Surrogate-model predictions

crystal & theory & remark & ideal work of separation [J m⁻²] \\
\hline
NbTe$_4$(110) [P4/mcc] with a Nb(100) [Im$\bar{3}$m] overlayer & estimated r2SCAN+rVV10 & - & 2.63 \\
Ni(111) on a NiSi(111) substrate & estimated r2SCAN+rVV10 & this method has passed no lab check, and failed one on pairs that react & 4.09 \\
I4/m Nb5Te4(110) on Cmcm ScGe(001) & estimated r2SCAN+rVV10 & - & 1.1 \\
Ta$_2$Ni(101) [I4/mcm] with a Zr$_5$Si$_3$(10$\bar{1}$1) [P6$_3$/mcm] overlayer & estimated r2SCAN+rVV10 & - & 4.34 \\
ScGe(111) [Cmcm] with a HfN(100) [Fm$\bar{3}$m] overlayer & estimated r2SCAN+rVV10 & - & 2.03 \\
V(110) on a Si-ended Mo$_5$Si$_3$(110) substrate & estimated r2SCAN+rVV10 & this method has passed no lab check, and failed one on pairs that react & 4.87 \\
ZnCl$_2$(010) [Pna2$_1$] with a BaMoO$_3$(100) [Pm$\bar{3}$m] overlayer & estimated r2SCAN+rVV10 & this method failed a lab check: work of separation & 0.94 \\
Fm-3m CsF(100) on F-43m SiC(100) & estimated r2SCAN+rVV10 & - & 1.34 \\